Estimated by a model fitted to DFT

corundum-type In2O3(01−12)–CuAu(101) interface; ML-estimated r2SCAN+rVV10 (remark: this method failed a lab check: a work of adhesion's change between two substrates); W_sep: 1.51 J/m^2
Nb3Si2(110) [P4/mbm] on a PtAl(110) [P2_13] substrate; ML-estimated r2SCAN+rVV10; W_sep: 4.35 J/m^2
P-6m2 WC(10-10) on Fm-3m Ag(110); ML-estimated r2SCAN+rVV10; W_sep: 2.41 J/m^2
TaTe4(110) [P4/mcc] on a K2PdCl6(110) [Fm-3m] substrate; ML-estimated r2SCAN+rVV10 (remark: this method failed a lab check: work of separation); W_sep: 0.38 J/m^2
InGaAs2(112) [P-4m2] [zincblende (110)] on an AlAs(110) [F-43m] substrate; ML-estimated r2SCAN+rVV10; W_sep: 1.73 J/m^2
YGe3(010) [Cmcm] on a WSe2(0001) [P6_3/mmc] substrate; ML-estimated r2SCAN+rVV10 (remark: this method failed a lab check: work of separation); W_sep: 1.18 J/m^2
P4/nmm Ta2Se(001) on Fd-3m La2Sn2O7(100); ML-estimated r2SCAN+rVV10 (remark: this method failed a lab check: work of separation); W_sep: 0.46 J/m^2
R-3c ZnCO3(10-14) on I41/amd ZrSiO4(110); ML-estimated r2SCAN+rVV10; W_sep: 0.62 J/m^2
Pbcn FeAl3Si2(001) on P4/mmm TiAl(001); ML-estimated r2SCAN+rVV10; W_sep: 4.07 J/m^2
SrTl(100) [Pm-3m] on a LaSeF(10-10) [P6_3/mmc] substrate; ML-estimated r2SCAN+rVV10 (remark: this method failed a lab check: work of separation); W_sep: 0.97 J/m^2
LaBO3(100) [Pnma] on a Cs2Se3(010) [Cmc2_1] substrate; ML-estimated r2SCAN+rVV10; W_sep: 0.41 J/m^2
KErS2(10-14) [R-3m] on a TlSbTe2(01-12) [R-3m] substrate; ML-estimated r2SCAN+rVV10; W_sep: 0.43 J/m^2
Cu3Au(110) [Pm-3m] on a GaO2H(100) [Pnma] substrate; ML-estimated r2SCAN+rVV10 (remark: this method failed a lab check: work of separation); W_sep: 0.72 J/m^2
CdSe(11-20) [P6_3mc] on a SnO2(110) [P4_2/mnm] substrate; ML-estimated r2SCAN+rVV10; W_sep: 0.59 J/m^2
InGaP2(001) [P-4m2] [zincblende (100)] on a FeP2(101) [Pnnm] substrate; ML-estimated r2SCAN+rVV10; W_sep: 1.95 J/m^2
Zr5Al3C(10-10) [P6_3/mcm] on a Ni3Sn4(001) [C2/m] substrate; ML-estimated r2SCAN+rVV10; W_sep: 2.92 J/m^2